Estimated by a model fitted to DFT

According to ML-DFT-HSE06, the Li interstitial next to Li replacing Zr (Li(i)–Li(Zr)) in monoclinic zirconium dioxide (remark: shallow levels aren't counted) has a transition level ε(+1/0) measured from the VBM of 0.81 eV.
According to ML-DFT-HSE06, In on Hf's site next to interstitial Be in monoclinic HfO2 (P21/c) (remark: shallow levels aren't counted) has a transition level ε(+2/+1) measured from the VBM of 0.07 eV.
At the ML-DFT-HSE06 level, Li replacing Si next to Cl replacing C (LiSi–ClC) in 4H-silicon carbide (remark: shallow levels aren't counted) shows a transition level ε(+1/0) measured from the VBM of 1.29 eV.
At the ML-predicted DFT-HSE06 level, the C interstitial next to substitutional P (C(i)–P(Si)) in diamond cubic silicon (remark: shallow levels aren't counted) shows a transition level ε(0/-1) measured from the VBM of 0.89 eV.
At the ML-estimated DFT-HSE06 level, Ga on As's site next to Ge on Ga's site in zinc-blende GaAs (F-43m) (remark: shallow levels aren't counted) shows a transition level ε(+1/0) measured from the VBM of 0.11 eV.
At the ML-predicted DFT-HSE06 level, Y replacing Al next to Re replacing Al (YAl–ReAl) in wurtzite aluminum nitride (remark: shallow levels aren't counted) shows a transition level ε(0/-1) measured from the VBM of 4.51 eV.